# Properties predicted by machine learning (not first-principles results)

Calculations on the (113) surface of LaRhGaGe2 in P4/nmm with ML-r²SCAN yield a WF of 3.9 eV.

Calculations on Zn18InZr20N40 in P1 with ML-PBEsol yield an enthalpy of formation of -1.0 eV/atom.

With ML-r²SCAN, we obtain for rhombohedral YScU3Ag3Se12 in R-3 (remark: without LO-TO splitting) a top zone-centre optical mode of 230 cm⁻¹.

Calculations on the hexagonal Mg(0001)/fcc Cu(100) interface, lattice match 3 with ML-r2SCAN+rVV10 (remark: this method failed a lab check) yield a work of separation of 2.4 J m-2.

With ML-r2SCAN with hybrid band edges, we obtain for Ti0.7Y0.3O1.85 on an InP substrate (remark: a learned potential made the glass; this method failed a lab check) a conduction-band offset ΔEc (insulator relative to the semiconductor) of 1.5 eV.

Calculations on Mg on the Ge site in topaz-type Al2GeO4F2 with ML-r2SCAN with HSE06 band edges (remark: further charges may be stable) yield a (0/-1) charge transition level above the VBM of 2.2 eV.

With ML-r²SCAN, we obtain for trigonal Zr5TaZn4 in P3 a plasma energy of 2.4 eV.

Calculations on orthorhombic La3Sc3TiRh9O24 in Cmcm with ML-HSE06 yield a predicted band-gap energy of 0.5 eV.

With ML-r²SCAN, we obtain for Ta3Mo12Ir in Pm-3m a predicted band-gap energy of 0.0 eV.

Calculations on glassy Zn13Ge35Se52 (at.%) with ML-r²SCAN (remark: a learned potential made the glass) yield a dielectric constant κ (static) of 17.

With ML-r2SCAN with HSE06 band edges, we obtain for N on the Te site in cubic NdRhTe in F-43m (remark: further charges may be stable; 4f levels left out) a (0/-1) charge transition level above the VBM of 0.2 eV.

With ML-r2SCAN, quasi-harmonic to first order, we obtain for orthorhombic Fr4Gd3In3Pb2O15 in Imm2 a direction-averaged linear expansion coefficient αL(300 K) computed with the r2SCAN functional of 10 ppm/K.

With ML-HSE06, we obtain for the (20-3) surface of Li3NbSn3GeTe8 in Cm (from the bulk band edges) a valence band maximum below the vacuum level of 4.7 eV.

Calculations on tetragonal Sr4SiSe2 in I-42d with ML-r²SCAN yield a predicted band-gap energy of 1.2 eV.

With ML-r2SCAN+U, we obtain for cubic Mn3InSi3BiO12 in Ia-3d (remark: without LO-TO splitting) a top zone-centre optical mode of 1010 cm⁻¹.

Calculations on monoclinic CsBeVS3 in P21/m (carriers: holes) with ML-HSE06 with spin-orbit coupling where it matters, averaged at 300 K, over all directions yield a direction-averaged hole mass from HSE06 of 2.0 m₀.

With ML-r²SCAN, we obtain for hexagonal Co2IrPt in P-6m2 an enthalpy of formation of 0.0 eV/atom.

With an ML model of a dielectric-dependent hybrid + SOC, we obtain for SrHfO3/LaAl0.5Y0.5O3 on SrTiO3(001) (remark: this method failed a lab check) a valence band offset Ev(first layer) − Ev(second layer) of -0.4 eV.

With ML-r²SCAN, we obtain for cubic Bi3In5O12 in Ia-3d (remark: without LO-TO splitting) a top zone-centre optical mode of 652 cm⁻¹.

Calculations on glassy Si0.88Al0.12O0.852N0.726 with ML-r²SCAN (remark: a learned potential made the glass) yield a dielectric constant κ (static) of 6.4.

With ML-r2SCAN with HSE06 band edges, we obtain for an O monovacancy in orthorhombic SrLaO2Br in Cmcm (under the most favorable growth conditions for the defect) (remark: further charges may be stable) an energy of defect formation with the Fermi level at the gap centre of -0.9 eV.

With ML-r2SCAN+rVV10, we obtain for triclinic Fr4AmSn3TeO9(100) surface in P-1 a valence band maximum below the vacuum level of 2.5 eV.

Calculations on orthorhombic Tl3SbC2NO3 in P212121 with ML-r²SCAN yield a direction-averaged phonon thermal conductivity of the isotopically pure crystal at 300 K from the Boltzmann transport equation with r2SCAN of 0.5 W m-1 K-1.

With ML-r2SCAN+rVV10, we obtain for a Mo(111) contact to MoSSe monolayer (S side down) an energy per unit area to separate the interface into unrelaxed slabs of 2.4 J m-2.